ML-r2SCAN with HSE06's shift gives Hf21.4Zr7Si6.7O54.5N10.4 glass (remark: a learned potential made the glass; this method failed a lab check) a predicted optical band gap E_g from the Tauc plot of 4.16 eV.
ML-HSE06 + SOC predicts that the junction between GaAs and InxAl1−xP (x = 0.375), strained to GaAs0.1875P0.8125 (001) (remark: this method failed a lab check) has a ΔE_c (second layer relative to the first layer) of -0.31 eV.
ML-r2SCAN predicts that KSn2Sb2 (R-3m) has a resistivity ρ at 300 K of 80 uOhm cm.
ML-r2SCAN+U gives orthorhombic Fe2GaCrO6 (Pna2_1) an effective mass of electrons of 11.4 m0.
ML-HSE06 predicts that triclinic BiCaFe(PO4)2 (P-1) has a high-frequency dielectric constant of 3.34.
ML-r2SCAN gives bromine in aluminum at 650 K a grain boundary segregation free energy of -1.62 eV.
ML-r2SCAN+rVV10 predicts that 1L-MoS2/AuAl2(111) has a work of separation without relaxation of 0.72 J/m2.
ML-r2SCAN gives the point defect V_Li^× in rhombohedral Li4Sc3PuSe8 (R-3m) (Li-rich) an E_f of 2.12 eV.
ML-HSE06 on a learned potential's paths gives Sr diffusion via vacancies in monoclinic Sr2GeTiO6 (P2_1/c) (ion charge: 2, path: the easiest) an E_mig of 3.75 eV.
ML-r2SCAN+rVV10 gives B-Bi-Se glass (36 at.% Bi and 26 at.% Se, balance B) (remark: a learned potential made the glass) a modulus of elasticity of 39.2 GPa.
ML-r2SCAN predicts that orthorhombic Sn2SbP3O15 (Amm2) has an electronic part of the relative permittivity at the r²SCAN level of 2.80.
ML-r2SCAN gives Ta3Pt deposited on HfSiO4 (remark: a learned potential made the glass) an ideal work of separation with unrelaxed surfaces of 2.10 J/m2.